# ML estimates for possibly hypothetical materials (not calculations)

We ran ML-r2SCAN+U on Mg₃CrO₄ (P1̄) and found that its shear modulus is 110 GPa.
We ran ML-r2SCAN meta-GGA on Ca6Si2Mo4W (C2/c) and found that its shear modulus is 30.8 GPa.
We ran ML-r2SCAN meta-GGA on SrCrSnAs₂ (P4/nmm) and found that its shear modulus is 27.0 GPa.
When GaSn₆Sb (I4̄2m) is calculated with ML-r2SCAN meta-GGA, the shear modulus is 26.0 GPa.